Estimated by a model fitted to DFT

estimated r2SCAN+rVV10 predicts that orthorhombic ScSi (010) deposited on tetragonal Zr5Te4 (100) has a work of separation of 1 J/m².

estimated r2SCAN+rVV10 gives hexagonal Be (10-11) deposited on tetragonal CaMoO4 (101) (remark: this method failed a lab check: work of separation) a work of separation of 0.8 J/m².

estimated r2SCAN+rVV10 predicts that orthorhombic KCuO2 (110) deposited on cubic PbTiO3 (110) has a work of separation of 0.7 J/m².

estimated r2SCAN+rVV10 predicts that trigonal HfTe2 (0001) deposited on β-Ta2N (0001) has a work of separation of 1.6 J/m².

estimated r2SCAN+rVV10 gives Pm-3m MgPd(100) on I41/a ZrGeO4(001) (remark: this method failed a lab check: work of separation) a work of separation of 2 J/m².

estimated r2SCAN+rVV10 predicts that rhombohedral KSmS2 (10-14) deposited on tetragonal CdSnAs2 (110) has a work of separation of 0.5 J/m².

estimated r2SCAN+rVV10 gives Pm-3m CuAu3(110) on P-3m1 La2O3(01-11) (remark: this method failed a lab check: work of separation) a work of separation of 1 J/m².

estimated r2SCAN+rVV10 gives β-Ta2N (0001) deposited on PbFCl-type CaHBr (001) (remark: this method failed a lab check: work of separation) a work of separation of 0.2 J/m².

estimated r2SCAN+rVV10 gives TiN (001) bonded to NaF (001) (rock salt type) (remark: this method failed a lab check: a work of adhesion's change between two substrates) a work of separation of 0.4 J/m².

estimated r2SCAN+rVV10 gives Pt (001) bonded to Mg-terminated KMgF3 (001) (cubic perovskite type) (remark: this method failed a lab check: a work of adhesion's change between two substrates) a work of separation of 0.6 J/m².

estimated r2SCAN+rVV10 predicts that fcc Pb (100) deposited on orthorhombic SrCO3 (101) (remark: this method failed a lab check: work of separation) has a work of separation of 0.3 J/m².

estimated r2SCAN+rVV10 predicts that Nb (110) bonded to InTaO4 (010) (wolframite type) (remark: this method failed a lab check: a work of adhesion's change between two substrates) has a work of separation of 2.7 J/m².

estimated r2SCAN+rVV10 predicts that trigonal MgAl2C2 (10-11) deposited on hexagonal GaN (10-10) has a work of separation of 1.6 J/m².

estimated r2SCAN+rVV10 predicts that C49 ZrSi2 (010) deposited on cubic LaNi2 (100) has a work of separation of 4 J/m².

estimated r2SCAN+rVV10 predicts that orthorhombic Gd3NbO7 (010) deposited on cubic BaS (100) has a work of separation of 0.6 J/m².

estimated r2SCAN+rVV10 gives cubic CuI (110) deposited on rhombohedral Sr2NBr (10-14) a work of separation of 0.6 J/m².

estimated r2SCAN+rVV10 gives Pm-3n V3Si(111) on R-3m Al4C3(0001) (remark: this method failed a lab check: work of separation) a work of separation of 2.8 J/m².

estimated r2SCAN+rVV10 predicts that Rh (001) bonded to NiSi (210) (MnP type) (remark: this method has passed no lab check, and failed one on pairs that react) has a work of separation of 4.5 J/m².

estimated r2SCAN+rVV10 predicts that trigonal IrGe4 (0001) deposited on cubic Sc3InN (111) has a work of separation of 3.4 J/m².

estimated r2SCAN+rVV10 predicts that trigonal IrGe4 (0001) deposited on cubic GaN (111)B (remark: this method failed a lab check: work of separation) has a work of separation of 3.1 J/m².

estimated r2SCAN+rVV10 predicts that orthorhombic HfSi (110) deposited on rock-salt KF (100) (remark: this method failed a lab check: work of separation) has a work of separation of 0.7 J/m².

estimated r2SCAN+rVV10 gives trigonal Sc2C (0001) deposited on cubic TiIr3 (100) a work of separation of 4.5 J/m².

estimated r2SCAN+rVV10 predicts that cubic ScPdSb (100) deposited on cubic ScNiSb (100) has a work of separation of 2.4 J/m².

estimated r2SCAN+rVV10 gives bcc Cs (111) deposited on paraelectric BaAl2O4 (0001) (remark: this method failed a lab check: work of separation) a work of separation of 0.6 J/m².